* a-SiO2/(Nd,Pb)O_x/a-HfO2 (Nd:Pb = 50:50 in the interlayer): ML-DFT (r2SCAN) (remark: a learned potential made the glass; this method failed a lab check; the HfO2 is largely crystalline) Vth change -0.771 V
* a-SiO2/(Ti,In)O_x/a-HfO2 (Ti:In = 75:25 in the interlayer): ML-DFT (r2SCAN) (remark: a learned potential made the glass; this method failed a lab check; the HfO2 is largely crystalline) Vth change -0.088 V
* a-SiO2/(W,Hg)O_x/a-HfO2 (W:Hg = 75:25 in the interlayer): ML-DFT (r2SCAN) (remark: a learned potential made the glass; this method failed a lab check; the HfO2 is largely crystalline) Vth change -0.538 V
* amorphous SiO2/HfO2 with an oxide layer of 50% Mg and 50% Rb: ML-DFT (r2SCAN) (remark: a learned potential made the glass; this method failed a lab check; the HfO2 is largely crystalline) Vth change -1.282 V
* amorphous SiO2/HfO2 with an oxide layer of 75% Sn and 25% Tc: ML-DFT (r2SCAN) (remark: a learned potential made the glass; this method failed a lab check; the HfO2 is largely crystalline) Vth change -0.068 V
* amorphous SiO2/HfO2 with an oxide layer of 75% Po and 25% Pr: ML-DFT (r2SCAN) (remark: a learned potential made the glass; this method failed a lab check; the HfO2 is largely crystalline) Vth change -0.804 V
* a-SiO2/(V,Ca)O_x/a-HfO2 (V:Ca = 50:50 in the interlayer): ML-DFT (r2SCAN) (remark: a learned potential made the glass; this method failed a lab check; the HfO2 is largely crystalline) Vth change -0.470 V
* a-SiO2/(In,W)O_x/a-HfO2 (In:W = 50:50 in the interlayer): ML-DFT (r2SCAN) (remark: a learned potential made the glass; this method failed a lab check; the HfO2 is largely crystalline) Vth change -0.205 V
* stack with a mixed oxide of barium (50%) and strontium (50%) between amorphous SiO2 and amorphous HfO2 at a coverage of 10.9×10¹⁴ cations/cm²: ML-DFT (r2SCAN) (remark: a learned potential made the glass; this method failed a lab check; the HfO2 is largely crystalline) Vth change -1.289 V
* amorphous SiO2/HfO2 with an oxide layer of 50% Nb and 50% Y: ML-DFT (r2SCAN) (remark: a learned potential made the glass; this method failed a lab check; the HfO2 is largely crystalline) Vth change -0.198 V
* a-SiO2/(Tc,La)O_x/a-HfO2 (Tc:La = 75:25 in the interlayer): ML-DFT (r2SCAN) (remark: a learned potential made the glass; this method failed a lab check; the HfO2 is largely crystalline) Vth change -0.355 V
* amorphous SiO2/HfO2 with an oxide layer of V, at 3.6×10¹⁴ cations/cm²: ML-DFT (r2SCAN) (remark: a learned potential made the glass; this method failed a lab check; the HfO2 is largely crystalline) Vth change -0.233 V
* amorphous SiO2/HfO2 with an oxide layer of 75% Tl and 25% Mg: ML-DFT (r2SCAN) (remark: a learned potential made the glass; this method failed a lab check; the HfO2 is largely crystalline) Vth change -1.049 V
* a-SiO2/(In,Lu)O_x/a-HfO2 (In:Lu = 75:25 in the interlayer): ML-DFT (r2SCAN) (remark: a learned potential made the glass; this method failed a lab check; the HfO2 is largely crystalline) Vth change -0.159 V
* a-SiO2/(Mg,Sm)O_x/a-HfO2 (Mg:Sm = 50:50 in the interlayer): ML-DFT (r2SCAN) (remark: a learned potential made the glass; this method failed a lab check; the HfO2 is largely crystalline) Vth change -0.430 V
* stack with a mixed oxide of dysprosium (50%) and uranium (50%) between amorphous SiO2 and amorphous HfO2 at a coverage of 3.6×10¹⁴ cations/cm²: ML-DFT (r2SCAN) (remark: a learned potential made the glass; this method failed a lab check; the HfO2 is largely crystalline) Vth change -0.189 V
* a-SiO2/(Y,Ta)O_x/a-HfO2 (Y:Ta = 75:25 in the interlayer): ML-DFT (r2SCAN) (remark: a learned potential made the glass; this method failed a lab check; the HfO2 is largely crystalline) Vth change -0.284 V
* amorphous SiO2/HfO2 with an oxide layer of 50% Ra and 50% V: ML-DFT (r2SCAN) (remark: a learned potential made the glass; this method failed a lab check; the HfO2 is largely crystalline) Vth change -0.764 V
* a-SiO2/(V,Y)O_x/a-HfO2 (V:Y = 50:50 in the interlayer): ML-DFT (r2SCAN) (remark: a learned potential made the glass; this method failed a lab check; the HfO2 is largely crystalline) Vth change -0.237 V
* amorphous SiO2/HfO2 with an oxide layer of 75% Na and 25% Tl: ML-DFT (r2SCAN) (remark: a learned potential made the glass; this method failed a lab check; the HfO2 is largely crystalline) Vth change -1.525 V
* a-SiO2/(Sr,Ge)O_x/a-HfO2 (Sr:Ge = 75:25 in the interlayer): ML-DFT (r2SCAN) (remark: a learned potential made the glass; this method failed a lab check; the HfO2 is largely crystalline) Vth change -0.923 V
* a-SiO2/(Sr,Sm)O_x/a-HfO2 (Sr:Sm = 75:25 in the interlayer): ML-DFT (r2SCAN) (remark: a learned potential made the glass; this method failed a lab check; the HfO2 is largely crystalline) Vth change -1.026 V
* a-SiO2/(Ba,Cs)O_x/a-HfO2 (Ba:Cs = 50:50 in the interlayer): ML-DFT (r2SCAN) (remark: a learned potential made the glass; this method failed a lab check; the HfO2 is largely crystalline) Vth change -1.845 V
* amorphous SiO2/HfO2 with an oxide layer of 75% V and 25% Te: ML-DFT (r2SCAN) (remark: a learned potential made the glass; this method failed a lab check; the HfO2 is largely crystalline) Vth change -0.474 V
* amorphous SiO2/HfO2 with an oxide layer of 50% Al and 50% In: ML-DFT (r2SCAN) (remark: a learned potential made the glass; this method failed a lab check; the HfO2 is largely crystalline) Vth change -0.015 V
* amorphous SiO2/HfO2 with an oxide layer of 50% Lu and 50% Ba: ML-DFT (r2SCAN) (remark: a learned potential made the glass; this method failed a lab check; the HfO2 is largely crystalline) Vth change -0.867 V
* a-SiO2/(V,Al)O_x/a-HfO2 (V:Al = 75:25 in the interlayer): ML-DFT (r2SCAN) (remark: a learned potential made the glass; this method failed a lab check; the HfO2 is largely crystalline) Vth change -0.069 V
* a-SiO2/(Be,Hg)O_x/a-HfO2 (Be:Hg = 75:25 in the interlayer): ML-DFT (r2SCAN) (remark: a learned potential made the glass; this method failed a lab check; the HfO2 is largely crystalline) Vth change -0.323 V
* amorphous SiO2/HfO2 with an oxide layer of 75% Cs and 25% Ta: ML-DFT (r2SCAN) (remark: a learned potential made the glass; this method failed a lab check; the HfO2 is largely crystalline) Vth change -1.679 V
* a-SiO2/(Ag,Sr)O_x/a-HfO2 (Ag:Sr = 50:50 in the interlayer): ML-DFT (r2SCAN) (remark: a learned potential made the glass; this method failed a lab check; the HfO2 is largely crystalline) Vth change -1.169 V
* a-SiO2/(Eu,Y)O_x/a-HfO2 (Eu:Y = 50:50 in the interlayer): ML-DFT (r2SCAN) (remark: a learned potential made the glass; this method failed a lab check; the HfO2 is largely crystalline) Vth change -0.417 V
* amorphous SiO2/HfO2 with an oxide layer of 50% Ag and 50% Ta, at 3.6×10¹⁴ cations/cm²: ML-DFT (r2SCAN) (remark: a learned potential made the glass; this method failed a lab check; the HfO2 is largely crystalline) Vth change -0.670 V